formula; symmetry; system; theory; remark; result
UNd₃O₆Br₃; P6₃/m, no. 176; -; ML-r2SCAN meta-GGA; -; electronic contribution to the dielectric constant 4.92
PbIrO4; Cmmm; -; ML-r2SCAN meta-GGA; -; B_0 176 GPa
SrZr₀.₅Hf₀.₅O₃/La₀.₅Bi₀.₅InO₃ heterostructure grown on Ba₀.₅Sr₀.₅Zr₀.₇₅Sn₀.₂₅O₃(001); -; -; an ML model of a dielectric-dependent hybrid with spin–orbit coupling; this method failed a lab check; VBO (SrZr₀.₅Hf₀.₅O₃ − La₀.₅Bi₀.₅InO₃) -1.10 eV
InGa3P4; P-43m; P on In's site; ML-r²SCAN with HSE06 band edges; further charges may be stable; (0/-) CTL above the VBM 1.89 eV
ZrP₂S₇(151); Fddd, no. 70; from the bulk band edges; ML-r²SCAN+rVV10; -; E_vac − E_VBM 6.51 eV
Sr in Ni at 700 K; -; -; ML-r2SCAN meta-GGA; -; grain-boundary segregation free energy ΔG_seg -2.18 eV
Cu₃Sc₄Ge₂C₃; P4/mmm, no. 123; -; ML-r2SCAN meta-GGA; -; room-temperature resistivity 28.4 μΩ cm
In₂SbTe₂; P1̄, no. 2; -; ML-r²SCAN+rVV10; -; conduction-band effective mass 0.28 m_0
Zn₃Mg₂SeS₄; I4̄m2, no. 119; phosphorus substitutional on sulfur, at the allowed chemical potentials that minimize its formation energy; ML-r²SCAN with HSE06 band edges; further charges may be stable; formation energy with the Fermi level at midgap 1.01 eV
BePd on Ge(111); -; -; ML-r²SCAN with HSE06 band edges; this method failed a lab check; Schottky barrier height for electrons 0.64 eV
HfTlNa₂Br₆; C2/m, no. 12; -; ML-r²SCAN+U; -; conduction-band effective mass 3.1 m_0
AgReAsTe; R3m, no. 160; -; ML-r²SCAN+rVV10; -; predicted band gap 0.00 eV
Al₄FeO₇(101̄); P2₁/m, no. 11; from the bulk band edges; ML-r²SCAN+U; -; E_vac − E_VBM 4.80 eV
amorphous Zr29Mo60Ni11; -; -; ML-r2SCAN meta-GGA; a learned potential made the glass; per-atom formation energy 0.15 eV per atom
Sr₂ZnBi₉AsPd₉; C2/m, no. 12; -; ML-r2SCAN meta-GGA; -; G-modulus 18.6 GPa
Ca₃SbBO₃; P6₃/mmc, no. 194; -; ML-r²SCAN+rVV10; -; isotopically pure average lattice thermal conductivity at room temperature (r2SCAN, BTE) 3.01 W/(m·K)
Bi₃InTl₃Li₉S₁₂(101); C2/c, no. 15; -; ML-r²SCAN+rVV10; -; E_vac − E_VBM 4.99 eV
In0.25Ga0.75As0.875Sb0.125/InAs on InP(001); -; -; ML-HSE06 with spin–orbit coupling; this method failed a lab check; VBO (In₀.₂₅Ga₀.₇₅As₀.₈₇₅Sb₀.₁₂₅ − InAs) 0.04 eV
82.8SiO₂·7.5Y₂O₃·9.7MgO glass; -; -; ML-r2SCAN meta-GGA; a learned potential made the glass; ΔE_form -3.03 eV per atom
I4/mmm Sr2TiO4(001) on P42/m PdS(001); -; -; ML-r²SCAN+rVV10 with HSE06 band edges; -; VBO (Sr₂TiO₄ − PdS) -0.97 eV
RhAlS₃; P6₃/mmc, no. 194; -; ML-HSE06 hybrid DFT; -; electronic contribution to the dielectric constant 7.98
P-43m Cu3NbS4(100) on I-4 Cu2ZnSnS4(100), fit 2; -; -; ML-r²SCAN+rVV10 with HSE06 band edges; -; VBO (Cu₃NbS₄ − Cu₂ZnSnS₄) 0.41 eV
NaMg2PPtO7; P3; -; ML-DD-r²SCANH; -; predicted band gap 5.22 eV
Sc6AgIn; P-6m2; (0001) surface; ML-r2SCAN meta-GGA; -; surface formation energy 1.22 J m⁻²
ZnPd₂Si(023); Cmcm, no. 63; -; an ML model of the study of adsorption in HSE06 (starting from r²SCAN's structures); -; energy of sulfur adsorption with the Heyd–Scuseria–Ernzerhof (HSE06) functional -0.93 eV
Dy3Sb5O12; I-43m; Mg on Dy's site, in the growth that favours it most; ML-r²SCAN with HSE06 band edges; further charges may be stable; formation energy with the Fermi level at midgap 0.55 eV
GaPdNd; Pnma, no. 62; -; ML-r2SCAN meta-GGA; -; G-modulus 23.0 GPa
Cu₃Fe₅; P4/mmm, no. 123; -; ML-r2SCAN meta-GGA; -; predicted band gap 0.00 eV
ZnCo₇B₄; Pmm2, no. 25; -; ML-r2SCAN meta-GGA; without LO-TO splitting; highest Γ-point phonon frequency 685 cm-1
Mo₂HfO₈; P3̄1c, no. 163; chlorine substitutional on oxygen; ML-r²SCAN+rVV10 with HSE06 band edges; further charges may be stable; (+/0) CTL above the VBM 3.61 eV
amorphous Hf54Al38Si8 oxynitride with 50% N; -; -; ML-r²SCAN with HSE06's shift; "a learned potential made the glass; this method failed a lab check"; predicted optical band gap (Tauc) 3.66 eV
AgTi₅Sb₃; P6₃/mcm, no. 193; -; ML-r2SCAN meta-GGA; without LO-TO splitting; highest Γ-point phonon frequency 302 cm-1